# Output of a DFT surrogate for materials that may not exist (not simulated directly)

ML-r²SCAN run on CuAlO2 [R-3m], (10-11) surface finished: ionization energy = 4.48 eV
ML-HSE06 + spin-orbit coupling run on interface of In0.25Al0.1875Ga0.5625As with GaAs0.875Sb0.125, coherently strained to (001)-oriented GaAs (remark: this method failed a lab check) finished: electron barrier from the first layer into the second = 0.00 eV
ML-r²SCAN run on Sc3GaAs3P [P-43m, no. 215] finished: mean linear thermal expansion at 300 K = 8.9 ppm/K
ML-r²SCAN run on Ti2ZnC [P63/mmc] finished: phonon-limited resistivity at 300 K = 30.4 μΩ cm
ML-r2SCAN+rVV10 run on CsNaTlP [R3m] finished: mean electron effective mass = 0.43 m_e
ML-r²SCAN run on Rb2AgPO4 [I-42m] finished: hole mass = 2.38 m_e
ML-r²SCAN run on BiSF(101) surface [P4/nmm, no. 129] finished: surface energy = 0.39 J/m2
ML-r²SCAN run on sulvanite-type copper vanadium selenide, one selenium and one vanadium atom with their lattice sites swapped, charge: 0 finished: energy to exchange two nearby atoms = 4.72 eV
ML-r²SCAN run on barium metaantimonate [Fddd, no. 70] finished: static dielectric constant = 9.6
ML-HSE06 run on Na2TaF7 [C2/c] finished: estimated band gap = 7.84 eV
ML-r²SCAN run on Na4Y3TaS8 [P4322, no. 95] finished: hole mass = 2.41 m_e
ML-HSE06 run on La2Ag2O2TeSe [P4mm, no. 99], Cl on the O site (Cl(O)) (remark: further charges may be stable) finished: transition level above valence band (+1/0) = 2.03 eV